compound	space group	functional	E_g (r2SCAN, no SOC) [eV]
Li2CdH4	#62	ML-r2SCAN	3.68